{"compound": "Ru₅Cr₂Ge", "space_group": "Pbam", "method": "ML-DFT-r2SCAN", "interband contribution to ε2 at 2 eV": 39.5}
{"compound": "V2Zn", "space_group": "Fmmm", "method": "ML-DFT-r2SCAN", "interband contribution to ε2 at 2 eV": 22.7}
{"compound": "Cu3Ni3Ir8Pt4", "space_group": "C2/m", "method": "ML-DFT-r2SCAN", "interband contribution to ε2 at 2 eV": 30.8}
{"compound": "La4HfAg3", "space_group": "P4/mmm", "method": "ML-DFT-r2SCAN", "interband contribution to ε2 at 2 eV": 15.2}
{"compound": "Mn6Mg2N", "space_group": "Fm-3m", "method": "ML-DFT-r2SCAN", "interband contribution to ε2 at 2 eV": 13.9}
{"compound": "PtSrSb₃", "space_group": "I4mm", "method": "ML-DFT-r2SCAN", "interband contribution to ε2 at 2 eV": 18.0}
{"compound": "NiPt12Cu3", "space_group": "P4/mmm", "method": "ML-DFT-r2SCAN", "interband contribution to ε2 at 2 eV": 20.9}
{"compound": "ScNi5Hf", "space_group": "P4/mmm", "method": "ML-DFT-r2SCAN", "interband contribution to ε2 at 2 eV": 37.5}
{"compound": "Ba3Ag2Se", "space_group": "Cmmm", "method": "ML-DFT-r2SCAN", "interband contribution to ε2 at 2 eV": 4.81}
{"compound": "Ca3Ni8Sn", "space_group": "P3m1", "method": "ML-DFT-r2SCAN", "interband contribution to ε2 at 2 eV": 16.8}
{"compound": "Zn₂Ru₃Nb₂", "space_group": "C2/m", "method": "ML-DFT-r2SCAN", "interband contribution to ε2 at 2 eV": 31.3}
{"compound": "SnRh₆Nb", "space_group": "P4/mmm", "method": "ML-DFT-r2SCAN", "interband contribution to ε2 at 2 eV": 40.1}